Estimated by a model fitted to DFT

Formula & Theory & Work of separation per unit area [J/m^2] \\
\hline
As(0001) on a Ti$_2$GaC(0001) substrate & ML-predicted r²SCAN+rVV10 & 2.82 \\